Wherever a method is named below, the value is a machine-learned estimate of what it would give, not a calculation or measurement. Some random noise has been added.

The entry for a layer of silver (001) on a substrate of PtCoO2 (01-12) with Al at 10.4 atoms per nm² sandwiched between them (remark: this method has passed no lab check, and failed one on pairs that react) records the ML-estimated r2SCAN+rVV10 relaxed work of separation (impurity left on the energetically preferred surface) as about 2.3 J m-2.
ML-estimated r2SCAN+rVV10 puts the relaxed separation work (lower of the values for leaving the impurity on the film or on the substrate) for titanium nitride (001) in contact with platinum silicide (011) across an interface containing a sheet density of 5.1e14 H atoms per cm² (remark: this method has passed no lab check, and failed one on pairs that react) at about 0.6 J m-2.
For a system consisting of a layer of nickel monoaluminide (110) on a substrate of lithium aluminate (100) with 2.3 atoms of Cl per square nanometre sandwiched between them (remark: not checked against measurements), the ML-estimated r²SCAN work of separation after relaxation is about 0.10 J m-2.
ML-estimated r²SCAN | the chromium (110)/potassium chloride (110) interface with 11.8 atoms/nm² of C (remark: not checked against measurements) | relaxed film-substrate work of separation | 0.3 J m-2
In this work, the work of separation (relaxed separated slabs minus the joined interface, per unit area, with the impurity on its preferred side) for CuAu (101) in contact with tetragonal zirconia-structured zirconia (001) across an interface containing 1.2e15 atoms/cm² of H (remark: not checked against measurements) at the ML-estimated r²SCAN level is 0.2 J m-2.
[ML-estimated r2SCAN+rVV10] The relaxed interfacial work of separation for an interface holding H at an areal density of 2.2 nm^-2 between gold (111) and TiO2-terminated strontium titanate (001) (remark: this method failed a lab check: a work of adhesion's change between two substrates) is about 0.7 J m-2.
[ML-estimated r²SCAN] The relaxed film-substrate work of separation for the nickel (111)-on-TaN-terminated ε-TaN-structured tantalum nitride (11-21) interface carrying a sheet density of 2.9e14 O atoms per cm² (remark: not checked against measurements) is 2.4 J m-2.
In the ML-estimated r2SCAN+rVV10 description of a film of ruthenium (0001) on strontium fluoride (111) with F at an areal density of 10.4 nm^-2 at the interface (remark: this method failed a lab check: a work of adhesion's change between two substrates), the relaxed separation work (lower of the values for leaving the impurity on the film or on the substrate) is 0.84 J m-2.
When gold (001) bonded to palladium silicide (11-21) with an amount of S equivalent to 1/3 ML in between (remark: not checked against measurements) is treated with ML-estimated r²SCAN, the relaxed work of separation (impurity left on the energetically preferred surface) is 0.6 J m-2.
With exchange and correlation described by ML-estimated r2SCAN+rVV10, the relaxed work of separation (impurity left on the energetically preferred surface) for baddeleyite-structured hafnium oxide (111) covered first with F at a dose of 6.2e14 cm^-2 and then with palladium (001) (remark: this method failed a lab check: a work of adhesion's change between two substrates) is 1.6 J m-2.
Evaluating the relaxed interfacial work of separation for lead (111) bonded to B-terminated vanadium diboride (0001) with 4.3e14 N atoms per square centimetre in between (remark: this method has passed no lab check, and failed one on pairs that react) with ML-estimated r2SCAN+rVV10 gives 1.2 J m-2.
For the relaxed separation work of tin (100) on α-cristobalite-structured silica (111) with a sheet density of 1.1e15 O atoms per cm² between them (remark: this method failed a lab check: a work of adhesion's change between two substrates), ML-estimated r2SCAN+rVV10 yields 0.53 J m-2.
Modelling the interface between palladium (001) and ruthenium dioxide (110) containing 4.1 atoms of B per square nanometre (remark: not checked against measurements) with ML-estimated r²SCAN, one finds that the work of separation is 1.27 J m-2.
Here the relaxed interfacial work of separation for copper (111) on vanadium monoboride (101) with 1.5e14 B atoms per square centimetre where the two meet (remark: not checked against measurements) is given by ML-estimated r²SCAN as 3.38 J m-2.
Applied to tantalum(V) nitride (110) covered first with O at 7.1 atoms per nm² and then with silver (111) (remark: not checked against measurements), ML-estimated r²SCAN gives the relaxed separation work as 0.80 J m-2.
For the CuAu (101)/4H-structured silicon carbide (10-10) interface after the addition of 12.1 atoms of H per square nanometre (remark: not checked against measurements), the ML-estimated r²SCAN relaxed separation work is about 0.1 J m-2.
The ML-estimated r2SCAN+rVV10 result for the separation energy per unit area (after relaxation, impurity kept on the side that minimizes the energy) of indium (101) deposited over 13.0 atoms of Mn per square nanometre on tantalum pentoxide (111) (remark: this method failed a lab check: a work of adhesion's change between two substrates) is 1.17 J m-2.
In the ML-estimated r²SCAN description of the interface between thallium (0001) and Al-terminated aluminum diboride (0001) containing a sheet density of 8.6e14 F atoms per cm² (remark: not checked against measurements), the relaxed work of separation (impurity left on the energetically preferred surface) is about 0.2 J m-2.
